Estimates, from a fitted model

# ML-estimated E_g [electron volts]; ML-estimated thermal conductivity k [W/(cm K)]
HgH4C2IN5, 3.01, 0.0112
Li2ZnSiS4, 3.96, 0.0376
Mn0.95Mg0.05Sb2Se4 [No. 12], 0.50, 0.0103
FeZrN2, 1.04, 0.104
Hg0.5Zn0.2S0.5Se0.8, 1.55, 0.0072
LiLaSe2, 2.56, 0.0171
Sb2SeBr2O11, 3.59, 0.0221
La3AgSnS7, 2.41, 0.0089